Property summary for Ca3VGa8AgO18: ML-estimated dielectric constant, 23.

Property summary for La3NO9: ML-estimated dielectric constant, 18.

Property summary for LiTi2YbO6: ML-estimated dielectric constant, 27.

Property summary for CuPdV2O7: ML-estimated dielectric constant, 9.

Property summary for DyFeS3: ML-estimated dielectric constant, 20.

Property summary for DyTiIO3: ML-estimated dielectric constant, 14.